Neural-network predictions for materials that may not exist.

ML-DFT-HSE06 gives Sr(VO)$_2$(AsO$_4$)$_2$ (#9) a predicted band gap of 3.11 eV.

ML-DFT-r2SCAN gives TiCu3Si4 (Imma) a shear modulus of 75 GPa.

ML-r2SCAN+rVV10 with HSE06 band edges predicts that a SiO$_2$(001) (P4$_1$2$_1$2)/cubic antiperovskite Sr$_3$BiN(100) stack has a valence offset (film less substrate) of -5.28 eV.

ML-DFT-r2SCAN predicts that the (105) surface of Ca5In2Ge (I4/mcm) has a work function of 3.01 eV.

ML-DFT-r2SCAN predicts that MgHfPdCu (#216) has a plasma frequency of 5.49 eV.

ML-HSE06 with spin–orbit coupling predicts that the junction between GaN and Mg$_{0.1875}$Cd$_{0.25}$Zn$_{0.5625}$O (substrate: ZnO(0001)) (remark: this method failed a lab check) has a hole barrier from the first layer into the second of 0.06 eV.

ML-DFT-r2SCAN gives CuMgSe2 (P4/mmm) an energy of formation of -0.73 eV/atom.

ML-DFT-r2SCAN gives Al$_2$SiO$_5$ (#59) a mean electron mass of 0.46 m_e.

ML-DFT-HSE06 gives K$_2$Tl$_6$ZnCd$_3$Sn$_4$Te$_{16}$ (#2) a predicted band gap of 1.33 eV.

ML-r2SCAN+rVV10 predicts that the (001) surface of BaSb2O4 (P21/m) (from the bulk band edges) has an ionization energy of 4.85 eV.

ML-r2SCAN+rVV10 predicts that Ra$_6$SrCa$_2$Sb$_6$ (#4) (remark: without LO-TO splitting) has a top optical phonon of 174 cm-1.

ML-r2SCAN, from the Fermi surface gives Pu$_{10}$Sc$_3$Mn$_3$Ga$_6$Cu$_{12}$ (#5) a mean plasma frequency of 1.27 eV.

an ML model of a dielectric-dependent hybrid with spin–orbit coupling gives SrTiO3/Ba0.5Sr0.5HfO3 on Ba0.5Pb0.5SnO3(001) (remark: this method failed a lab check) an electron barrier from the first layer into the second of 2.02 eV.

ML-DFT-r2SCAN gives amorphous Zn45Mo27Sn26Ga2 oxide (remark: a learned potential made the glass) a static dielectric constant of 14.4.

ML-r2SCAN+rVV10 gives tetragonal Mo$_5$Si$_3$(110) deposited on body-centered cubic Mo(111) (remark: this method failed a lab check) a work of separation of 5.07 J/m².

an ML model of a dielectric-dependent hybrid with spin–orbit coupling predicts that the junction between β-In$_{0.5}$Ga$_{1.5}$O$_3$ and β-Al$_{0.25}$In$_{0.5}$Ga$_{1.25}$O$_3$ (substrate: β-In$_{0.25}$Ga$_{1.75}$O$_3$(001)) (remark: this method failed a lab check) has an electron barrier from the first layer into the second of 0.14 eV.